ML estimates for real and hypothetical materials.

[ML-DFT-r2SCAN] BaLaAlCo9Si5 in I-4m2: lateral contraction ratio ν = 0.266